At the ML-DFT (r2SCAN) level, Mg2Zn3SeTe4 (space group Cmc21) (remark: without LO-TO splitting) shows an ω_max(Γ) of 283 1/cm.